| crystal | theory | remark | CBO (insulator relative to the semiconductor) [eV] |
|---|---|---|---|
| GaN channel with an a-Al<sub>0.8</sub>Nd<sub>0.2</sub>O<sub>1.5</sub> dielectric | ML-r2SCAN with hybrid band edges | a learned potential made the glass; this method failed a lab check; 4f levels left out | 2.33 |